Predictions of a model fitted to DFT for materials that may not exist (not simulated directly):

Within ML-r²SCAN, Pt7Ag in #123 is found to have a bulk over shear modulus of 3.9. Within ML-r²SCAN, Hf2Sc2Ti5NbFe2Co8 in P4/mmm is found to have a Debye temperature of 445 K. Within ML-r²SCAN with HSE06 band edges, the Ni3Sb/α-Ga2O3 (0001) interface (remark: this method failed a lab check) is found to have a hole barrier of 3.0 eV. Within ML-r²SCAN, SrCa2(O2)3 in #15 is found to have a gap slope with pressure of 16 meV/GPa. Within ML-r²SCAN, BAlO3 in #12 is found to have a mean phonon frequency of 616 cm-1. Within ML-r²SCAN+U, Ca3Co(SeO3)4 in #88 (for T = 300 K) is found to have a lattice thermal conductivity in 100 nm grains of 1.0 W/(m K). Within ML-r²SCAN+rVV10, HgTiBr2 in #160 is found to have an electron mass (in the ab plane) of 1.4 m_e. Within ML-r²SCAN+rVV10, Au (111) in contact with ZrC (001) (rock salt structure) (remark: this method failed a lab check) is found to have a contact angle of 50 degrees.